Surrogate-model predictions

1. rhombohedral LaAlO3, Hf_Al-Be_i pair: ML-estimated HSE06 (remark: shallow levels aren't counted) ε(+3/+1) above the valence band maximum 4.36 eV
2. cubic BN, one F atom in an interstitial position and substitutional Y on the B site side by side: ML-estimated HSE06 energy released by the reaction Y_B(0) + F_i(+1) → Y_B–F_i(+1) 1.63 eV